The numbers that follow are not calculations or measurements: all are machine-learned estimates of what the specified method would give. Some random noise has been added.

Turning to an interstitial Cu atom held at a cluster of four In substituted next to a vacancy in Ge (remark: all defects neutral), the surrogate HSE06 interstitial trapping energy amounts to 1.4 eV.
In surrogate HSE06, the binding energy associated with SiGe containing Au occupying one Si site and Pd at a site normally held by Si as nearest neighbours (remark: all defects neutral) is 0.8 eV.
With the surrogate HSE06 functional, the pairwise binding energy for Be substituting for Ge as a nearest neighbour of Ba on the Ge sublattice in SiGe, ordered as zinc blende (the real alloy is random) (remark: all defects neutral) works out to 1.1 eV.
This section concerns a complex of a single H interstitial and Ta substituting for Si at nearest-neighbour separation in SiGe, whose complex binding energy (sum of the two neutral formation energies minus that of the neutral pair) in surrogate HSE06 is 1.77 eV.
In surrogate HSE06, the pair dissociation energy (energy needed to split the neutral pair into isolated neutral defects) associated with one Si atom in place of a host Ge atom next to interstitial Pt in Ge is about 0.1 eV.
According to surrogate HSE06, the interstitial-to-cluster binding energy for the vacancy-centred N2V cluster in silicon with the Pt_i defect attached (remark: all defects neutral) equals 3.20 eV.
Question: For the Ti_i defect trapped by the Al2V complex in Si (Fd-3m) (remark: all defects neutral), what is the interstitial-to-cluster binding energy in surrogate HSE06? Answer: 1.8 eV.
For the defect in Si made by adding an extra Zn atom between lattice sites to a vacancy decorated with one Ga on adjacent substitutional sites, surrogate HSE06 gives the attachment energy (one extra neutral interstitial joining a neutral cluster, positive if bound) as 4.9 eV.
With exchange and correlation described by surrogate HSE06, the defect-pair binding energy for a complex of interstitial Cr and the P_Ge substitutional defect at nearest-neighbour separation in SiGe, ordered as zinc blende (the real alloy is random) (remark: all defects neutral) is about 0.6 eV.
In the case of one Pd atom in place of a host Ge atom and substitutional Pd on neighbouring sites in Ge, the defect binding energy (pair and separate parts all uncharged, positive means bound) from surrogate HSE06 is about 0.6 eV.
In this work, the full dissociation energy (cost of separating the cluster into a vacancy and individual dopants, all neutral) for a cluster of one Si and one As substituted next to a vacancy in germanium at the surrogate HSE06 level is 1.6 eV.
This section concerns Sr substituting for Si and Cr occupying one Si site on neighbouring sites in SiGe, whose pair binding strength (energy by which the neutral pair lies below its separate neutral constituents) in surrogate HSE06 is about 0.96 eV.
Surrogate HSE06 puts the pairing energy (isolated neutral defects minus neutral pair, positive if bound) for a complex of a single Pt interstitial and a single Pt interstitial at nearest-neighbour separation in germanium at 0.9 eV.
We consider an empty Si lattice site and Li occupying one Si site in adjacent positions in the SiGe lattice, for which the surrogate HSE06 pair binding energy (energy of the isolated neutral defects minus that of the neutral pair) is 1.9 eV.
